Machine-learning estimates for possibly hypothetical materials (not first-principles results).

- GaW/amorphous SiO2: ML-r²SCAN (remark: a learned potential made the glass) unrelaxed work of separation 0.14 J m⁻²